Surrogate-model predictions

compound & method & remark & work per unit area to separate the interface into two free surfaces [J m⁻²] \\
\hline
tetragonal MgF2(110)/trigonal SrMg2N2(0001) interface & ML-r2SCAN+rVV10 & - & 0.67 \\
C15 HfMo2(110)/orthorhombic Gd3NbO7(100) interface & ML-r2SCAN+rVV10 & this method failed a lab check: work of separation & 2.9 \\